Learned estimates of DFT results for possibly hypothetical materials (not calculations)

When Ga-site vanadium in gallium orthoarsenate (No. 82) is calculated with ML-r²SCAN+rVV10, against HSE06's band edges, the deepest defect energy level (above the VBM or below the CBM, whichever is closer) is 2.36 eV. We ran ML-r²SCAN, against HSE06's band edges on the point defect Ge_S in BaBe2S3 (No. 9) and found that its deepest defect energy level (above the VBM or below the CBM, whichever is closer) is 1.49 eV. When the point defect Cu_Mg in MgZn3Se4 (No. 215) is calculated with ML-r²SCAN, against HSE06's band edges, the deepest defect energy level (above the VBM or below the CBM, whichever is closer) is 1.22 eV. We ran ML-r²SCAN+rVV10, against HSE06's band edges on the point defect S_Cl in NaAgPdCl4 (No. 54) and found that its deepest defect energy level (above the VBM or below the CBM, whichever is closer) is 1.06 eV. We ran ML-r²SCAN+rVV10, against HSE06's band edges on Be on Al's site in Al2SbAs (I-42d) and found that its deepest defect energy level (above the VBM or below the CBM, whichever is closer) is 0.200 eV. We ran ML-r²SCAN, against HSE06's band edges on the point defect Cu_i in tetragonal lutetium pyrogermanate and found that its deepest defect energy level (above the VBM or below the CBM, whichever is closer) is 2.01 eV. When the point defect Ru_Ti in SrSc2TiS6 (No. 148) is calculated with ML-r²SCAN, against HSE06's band edges, the deepest defect energy level (above the VBM or below the CBM, whichever is closer) is 0.81 eV. We ran ML-r²SCAN, against HSE06's band edges on the point defect Li_i in Sc4SiSe8 (No. 12) and found that its deepest defect energy level (above the VBM or below the CBM, whichever is closer) is 0.125 eV. We ran ML-r²SCAN, against HSE06's band edges on the point defect H_i in B6AsP5 (No. 156) and found that its deepest defect energy level (above the VBM or below the CBM, whichever is closer) is 0.67 eV. When the point defect Cr_Y in YAl3N4 (No. 8) is calculated with ML-r²SCAN, against HSE06's band edges, the deepest defect energy level (above the VBM or below the CBM, whichever is closer) is 1.55 eV. We ran ML-r²SCAN, against HSE06's band edges on the point defect Sn_N in Mg8ZnN6 (No. 193) and found that its deepest defect energy level (above the VBM or below the CBM, whichever is closer) is 0.88 eV. We ran ML-r²SCAN, against HSE06's band edges on the point defect Na_i in BaLaAlTiO6 (No. 131) and found that its deepest defect energy level (above the VBM or below the CBM, whichever is closer) is 0.57 eV. We ran ML-r²SCAN+rVV10, against HSE06's band edges on the point defect P_S in Br2(SO3)2(SO4) (No. 36) and found that its deepest defect energy level (above the VBM or below the CBM, whichever is closer) is 1.54 eV. We ran ML-r²SCAN, against HSE06's band edges on the point defect Ag_Ga in GaAl2P3 (No. 9) and found that its deepest defect energy level (above the VBM or below the CBM, whichever is closer) is 1.01 eV. When interstitial Bi in Ag2CuPS4 (I-4) is calculated with ML-r²SCAN, against HSE06's band edges, the deepest defect energy level (above the VBM or below the CBM, whichever is closer) is 1.02 eV. When the point defect K_Ba in Ba4In2Te2Se5 (No. 127) is calculated with ML-r²SCAN+rVV10, against HSE06's band edges, the deepest defect energy level (above the VBM or below the CBM, whichever is closer) is 0.436 eV. We ran ML-r²SCAN, against HSE06's band edges on the point defect Ba_Li in KLiS4 (No. 15) and found that its deepest defect energy level (above the VBM or below the CBM, whichever is closer) is 1.12 eV. We ran ML-r²SCAN, against HSE06's band edges on Zn on Ga's site in CaGa2O4 (P21/c) and found that its deepest defect energy level (above the VBM or below the CBM, whichever is closer) is 1.88 eV. We ran ML-r²SCAN, against HSE06's band edges on the point defect Cu_i in SrHfSnS5 (No. 74) and found that its deepest defect energy level (above the VBM or below the CBM, whichever is closer) is 0.216 eV. When the point defect Ga_As in K3CaHAs2O8 (No. 12) is calculated with ML-r²SCAN, against HSE06's band edges, the deepest defect energy level (above the VBM or below the CBM, whichever is closer) is 2.53 eV. We ran ML-r²SCAN+rVV10, against HSE06's band edges on the point defect Ag_i in Mg2BeHg3S6 (No. 84) and found that its deepest defect energy level (above the VBM or below the CBM, whichever is closer) is 0.386 eV. When the point defect Na_Cd in CdZnS2 (No. 115) is calculated with ML-r²SCAN, against HSE06's band edges, the deepest defect energy level (above the VBM or below the CBM, whichever is closer) is 0.442 eV. When the point defect As_Se in SiSeS (No. 14) is calculated with ML-r²SCAN+rVV10, against HSE06's band edges, the deepest defect energy level (above the VBM or below the CBM, whichever is closer) is 1.58 eV. When the point defect N_Se in MgBe2Se2S (No. 150) is calculated with ML-r²SCAN+rVV10, against HSE06's band edges, the deepest defect energy level (above the VBM or below the CBM, whichever is closer) is 0.63 eV. We ran ML-r²SCAN+rVV10, against HSE06's band edges on Si on N's site in S3N4O3 (Pnma) and found that its deepest defect energy level (above the VBM or below the CBM, whichever is closer) is 2.26 eV. We ran ML-r²SCAN+rVV10, against HSE06's band edges on interstitial H in HgBe2Te3 (Imm2) and found that its deepest defect energy level (above the VBM or below the CBM, whichever is closer) is 0.56 eV. We ran ML-r²SCAN, against HSE06's band edges on the point defect Fe_Ge in MgZnGe2P4 (No. 82) and found that its deepest defect energy level (above the VBM or below the CBM, whichever is closer) is 0.66 eV. When the point defect Ga_Ti in strontium titanium oxide (No. 15) is calculated with ML-r²SCAN, against HSE06's band edges, the deepest defect energy level (above the VBM or below the CBM, whichever is closer) is 1.47 eV. When the point defect C_O in Ba7SrTi8O24 (No. 107) is calculated with ML-r²SCAN, against HSE06's band edges, the deepest defect energy level (above the VBM or below the CBM, whichever is closer) is 0.91 eV. We ran ML-r²SCAN, against HSE06's band edges on Fe on Sn's site in Sn7IrC8 (P63mc) and found that its deepest defect energy level (above the VBM or below the CBM, whichever is closer) is 0.359 eV. When interstitial H in In2AsP (Pna21) is calculated with ML-r²SCAN+rVV10, against HSE06's band edges, the deepest defect energy level (above the VBM or below the CBM, whichever is closer) is 0.158 eV. When the point defect Co_i in In3AlAs4 (No. 215) is calculated with ML-r²SCAN+rVV10, against HSE06's band edges, the deepest defect energy level (above the VBM or below the CBM, whichever is closer) is 0.246 eV.